Surrogate-model predictions for real and hypothetical materials (not calculations):

With ML-r²SCAN with HSE06 band edges, we obtain for Ca-site Li in cubic Ca6HfO8 [Fm-3m, No. 225] (remark: further charges may be stable) an acceptor ionization energy (0/-) of 1.12 eV.
Calculations on rhombohedral Cs2La2S3 [R-3m, No. 166] with ML-r2SCAN yield a predicted band-gap energy of 0.00 eV.
With ML-RPBE, we obtain for the (011) surface of orthorhombic Nb2IrB2 [Pnnm, No. 58] an adsorption energy of atomic oxygen at the GGA-RPBE level of -1.59 eV.
With ML-r²SCAN+rVV10, we obtain for a LaPd3 (110) (Pm-3m)/CdSnP2 (110) (I-42d) junction (remark: this method failed a lab check) a work of separation of 2.48 J m-2.
With ML-r²SCAN+rVV10 with HSE06 band edges, we obtain for MgB2 (0001) (P6/mmm)/MgF2 (110) (P42/mnm) (remark: this method failed a lab check) an Ec − EF at the interface of 2.43 eV.
With ML-HSE06, on the structure from r²SCAN, we obtain for monoclinic Ag4CdFe2SnO8 [P2/c, No. 13] an ε∞ (HSE06) of 5.29.
With ML-r²SCAN+rVV10 with HSE06 band edges, we obtain for VIr3 (110) (Pm-3m)/AcCl3 (10-10) (P63/m) (remark: this method failed a lab check) an Ec − EF at the interface of 2.21 eV.
With ML-HSE06, we obtain for the (20-1) surface of monoclinic CaNbO3F [C2/m, No. 12] (from the bulk band edges) an IP of 7.54 eV.